Estimates for ideal, clean interfaces

ML-estimated r2SCAN+rVV10 gives MnGa(001)/Nb4O5(100) a work of separation of 3.26 J/m2.
ML-estimated r2SCAN+rVV10 gives titanium trialuminide (101)/zirconium nitride (100) a work of separation of 2.2 J/m2.
ML-estimated r2SCAN+rVV10 gives P42/mnm CoGa3(001) on Fm-3m Ac(100) a work of separation of 2.45 J/m2.
ML-estimated r2SCAN+rVV10 predicts that molybdenum(110)/TmAu(100) has a work of separation of 3.38 J/m2.
ML-estimated r2SCAN+rVV10 gives Pm-3m ScPt(110) on I4/m Zr5Te4(110) a work of separation of 1.4 J/m2.
ML-estimated r2SCAN+rVV10 predicts that Fm-3m YSe(100) on P4/mmm MnPt(101) has a work of separation of 1.98 J/m2.
ML-estimated r2SCAN+rVV10 gives Pt3Ge2(001)/molybdenum diboride (10-14) a work of separation of 2.49 J/m2.
ML-estimated r2SCAN+rVV10 predicts that Pnma YF3(010) on P4/nmm BaZrN2(001) has a work of separation of 0.45 J/m2.
ML-estimated r2SCAN+rVV10 predicts that ScAlN2(110) [wurtzite (10-10)]/potassium magnesium hydride (110) has a work of separation of 1.34 J/m2.
ML-estimated r2SCAN+rVV10 gives lanthanum bismuthide (100)/lanthanum monosulfide (100) a work of separation of 0.83 J/m2.
ML-estimated r2SCAN+rVV10 gives Hf2N2S(01-11)/zinc hexafluorostannate (01-12) a work of separation of 0.71 J/m2.
ML-estimated r2SCAN+rVV10 gives P63/mmc AlTi4N3(0001) on R-3m CaGa2As2(10-14) (remark: this method failed a lab check: work of separation) a work of separation of 2.55 J/m2.
ML-estimated r2SCAN+rVV10 predicts that vanadium aluminum carbide (0001)/indium tantalate (110) (remark: this method failed a lab check: work of separation) has a work of separation of 2.74 J/m2.
ML-estimated r2SCAN+rVV10 predicts that Cu6Sn5(001)/KLaO2(10-14) (remark: this method failed a lab check: work of separation) has a work of separation of 0.85 J/m2.
ML-estimated r2SCAN+rVV10 predicts that neodymium hexaboride (111)/ScPd3(111) has a work of separation of 3.33 J/m2.
ML-estimated r2SCAN+rVV10 gives TmAu(110)/Ir2Si(100) a work of separation of 3.83 J/m2.
ML-estimated r2SCAN+rVV10 gives vanadium monoboride (001)/VNi3(112) a work of separation of 5.09 J/m2.
ML-estimated r2SCAN+rVV10 predicts that CuZn(110) bonded to wolframite-type magnesium tungstate (010) (remark: this method failed a lab check: a work of adhesion's change between two substrates) has a work of separation of 0.54 J/m2.
ML-estimated r2SCAN+rVV10 predicts that cobalt aluminide (110)/molybdenum(111) has a work of separation of 4.19 J/m2.
ML-estimated r2SCAN+rVV10 predicts that zirconium monogermanide (010)/Nb3Au(110) has a work of separation of 4.16 J/m2.
ML-estimated r2SCAN+rVV10 gives bismuth oxyselenide (101)/silver thiophosphate (010) a work of separation of 0.46 J/m2.
ML-estimated r2SCAN+rVV10 gives Im-3m W(110) on Pnma BiF3(100) (remark: this method failed a lab check: work of separation) a work of separation of 1.51 J/m2.
ML-estimated r2SCAN+rVV10 gives Pnma TiB(101) on C2/c BiVO4(110) (remark: this method failed a lab check: work of separation) a work of separation of 3.66 J/m2.
ML-estimated r2SCAN+rVV10 gives Pb(111) on ZrC(001) (rock salt structure) (remark: this method has passed no lab check, and failed one on pairs that react) a work of separation of 1.27 J/m2.